Q: What does ML-r²SCAN give for Sr15Mg3Ga7Ag8 in P21/m?
A: The enthalpy of formation is -0.32 eV per atom.

Q: What does ML-r2SCAN+rVV10 give for hexagonal Cs2Mo6Se3S3 in P-6?
A: The compression modulus is 35.2 GPa.